{"formula": "Ho2S4Sr", "sg": "Pnma, no. 62", "xc": "ML-HSE06", "remark": "4f levels left out", "estimated band gap [eV]": 2.68}